# A fitted model's guesses for real and hypothetical materials (not calculations)

Pm-3m CsPbBr3(110) on P21/c ZnAs2(100)
functional: ML-r2SCAN+rVV10 with HSE06 band edges
band offset VBM(CsPbBr$_{3}$) − VBM(ZnAs$_{2}$): -0.6 eV

Fm-3m NaCl(100) on R-3m CuGaO2(01-12)
functional: ML-r2SCAN+rVV10 with HSE06 band edges
band offset VBM(NaCl) − VBM(CuGaO$_{2}$): -2.5 eV

YCuO$_{2}$(10-10) (P6$_{3}$/mmc)/Ba$_{3}$GeO(010) (Pnma) heterointerface
functional: ML-r2SCAN+rVV10 with HSE06 band edges
band offset VBM(YCuO$_{2}$) − VBM(Ba$_{3}$GeO): -2.8 eV

InP(110) (F-43m)/C(100) (Fd-3m) heterointerface
functional: ML-r2SCAN+rVV10 with HSE06 band edges
band offset VBM(InP) − VBM(C): -0.1 eV

KMgH$_{3}$(110) (Pm-3m)/LiC(101) (Immm) heterointerface, lattice match 2
functional: ML-r2SCAN+rVV10 with HSE06 band edges
band offset VBM(KMgH$_{3}$) − VBM(LiC): 1.1 eV

SrMg$_{2}$Bi$_{2}$(0001) (P-3m1)/RuTe$_{2}$(100) (Pa-3) heterointerface
functional: ML-r2SCAN+rVV10 with HSE06 band edges
band offset VBM(SrMg$_{2}$Bi$_{2}$) − VBM(RuTe$_{2}$): 1.2 eV

La$_{3}$TaO$_{7}$(001) (Cmcm)/AlInP$_{2}$(112) (P-4m2) [zincblende (110)] heterointerface
functional: ML-r2SCAN+rVV10 with HSE06 band edges
band offset VBM(La$_{3}$TaO$_{7}$) − VBM(AlInP$_{2}$): -2.4 eV

KZnF$_{3}$(110) (Pm-3m)/RbLaO$_{2}$(10-14) (R-3m) heterointerface
functional: ML-r2SCAN+rVV10 with HSE06 band edges
band offset VBM(KZnF$_{3}$) − VBM(RbLaO$_{2}$): -3.8 eV

P-3m1 MgBr2(0001) on Cmc21 K2S3(110)
functional: ML-r2SCAN+rVV10 with HSE06 band edges
band offset VBM(MgBr$_{2}$) − VBM(K$_{2}$S$_{3}$): -3.6 eV

AgInTe$_{2}$(110) (I-42d)/MgGeP$_{2}$(001) (I-42d) heterointerface
functional: ML-r2SCAN+rVV10 with HSE06 band edges
band offset VBM(AgInTe$_{2}$) − VBM(MgGeP$_{2}$): 0.4 eV

Ba$_{2}$Bi$_{2}$O$_{5}$(100) (P2$_{1}$/c)/Sm$_{2}$O$_{2}$Se(01-11) (P-3m1) heterointerface
functional: ML-r2SCAN+rVV10 with HSE06 band edges
remark: 4f levels left out
band offset VBM(Ba$_{2}$Bi$_{2}$O$_{5}$) − VBM(Sm$_{2}$O$_{2}$Se): -0.9 eV

Cu$_{2}$GeS$_{3}$(010) (Cc)/GaAs(110) (F-43m) heterointerface
functional: ML-r2SCAN+rVV10 with HSE06 band edges
band offset VBM(Cu$_{2}$GeS$_{3}$) − VBM(GaAs): 0.0 eV

Si$_{3}$N$_{4}$(10-10) (P6$_{3}$/m)/CdCl$_{2}$(0001) (R-3m) heterointerface
functional: ML-r2SCAN+rVV10 with HSE06 band edges
band offset VBM(Si$_{3}$N$_{4}$) − VBM(CdCl$_{2}$): 1.9 eV

AlP(110) (F-43m)/SrCaGe(001) (Pnma) heterointerface
functional: ML-r2SCAN+rVV10 with HSE06 band edges
band offset VBM(AlP) − VBM(SrCaGe): -1.5 eV

La$_{2}$GeI$_{2}$(0001) (R-3m)/HfS$_{2}$(0001) (P-3m1) heterointerface
functional: ML-r2SCAN+rVV10 with HSE06 band edges
band offset VBM(La$_{2}$GeI$_{2}$) − VBM(HfS$_{2}$): 1.3 eV

PbTiO$_{3}$(210) (P4mm)/AlAs(100) (F-43m) heterointerface, lattice match 2
functional: ML-r2SCAN+rVV10 with HSE06 band edges
band offset VBM(PbTiO$_{3}$) − VBM(AlAs): -1.7 eV

CsCl(110) (Pm-3m)/BaTiO$_{3}$(210) (P4mm) heterointerface
functional: ML-r2SCAN+rVV10 with HSE06 band edges
band offset VBM(CsCl) − VBM(BaTiO$_{3}$): -1.5 eV

KI(100) (Fm-3m)/Al$_{5}$C$_{3}$N(0001) (P6$_{3}$/mmc) heterointerface
functional: ML-r2SCAN+rVV10 with HSE06 band edges
band offset VBM(KI) − VBM(Al$_{5}$C$_{3}$N): -1.4 eV

Ia-3 Mg3P2(100) on Amm2 BaTiO3(010)
functional: ML-r2SCAN+rVV10 with HSE06 band edges
band offset VBM(Mg$_{3}$P$_{2}$) − VBM(BaTiO$_{3}$): 2.7 eV

NaI(100) (Fm-3m)/YCuO$_{2}$(10-10) (P6$_{3}$/mmc) heterointerface
functional: ML-r2SCAN+rVV10 with HSE06 band edges
band offset VBM(NaI) − VBM(YCuO$_{2}$): -0.4 eV

P63mc BeO(10-10) on P-43m Cu3TaTe4(110)
functional: ML-r2SCAN+rVV10 with HSE06 band edges
band offset VBM(BeO) − VBM(Cu$_{3}$TaTe$_{4}$): -3.9 eV

Sr$_{2}$GeSe$_{4}$(100) (Ama2)/Sb$_{2}$TeSe$_{2}$(0001) (R3m) heterointerface
functional: ML-r2SCAN+rVV10 with HSE06 band edges
band offset VBM(Sr$_{2}$GeSe$_{4}$) − VBM(Sb$_{2}$TeSe$_{2}$): -0.4 eV

AgBr(100) (Fm-3m)/ZnSe(100) (F-43m) heterointerface
functional: ML-r2SCAN+rVV10 with HSE06 band edges
band offset VBM(AgBr) − VBM(ZnSe): -0.3 eV

ScN(100) (Fm-3m)/GaAs(110) (F-43m) heterointerface
functional: ML-r2SCAN+rVV10 with HSE06 band edges
band offset VBM(ScN) − VBM(GaAs): -0.2 eV